compound; space group; case; method; remark; result
ZrWTeO8; C2; interstitial K; an ML model of the study of a defect (r²SCAN, against HSE06's band edges); further charges may be stable; defect's formation energy in mid-gap, under the growth that favours it 0.99 eV
arsenic; R-3m; dilute-limit Nb incorporation; ML-r²SCAN+rVV10; -; heat of solution from its element 0.79 eV
BaB5O7F3; P-1; -; ML-r²SCAN+U; -; formation energy -3.00 eV per atom
YNb2W8; C2/m; -; ML-r2SCAN meta-GGA; -; formation energy 0.06 eV per atom
Rb2Ge3P3; C2/m; Ge vacancy; ML-r²SCAN with HSE06 band edges; further charges may be stable; transition level above valence band (+1/0) 0.27 eV
glassy Ge–Sb–S (9 at.% Ge, 22 at.% Sb and 69 at.% S); -; -; ML-r²SCAN+D3; a learned potential made the glass; formation energy -0.16 eV/atom
Cd3Si3AsP2N3; Cc; neutral P vacancy, P-rich; ML-r2SCAN meta-GGA; -; formation energy 2.88 eV
LuGa; P213; -; ML-r2SCAN meta-GGA; -; estimated band gap 0.00 eV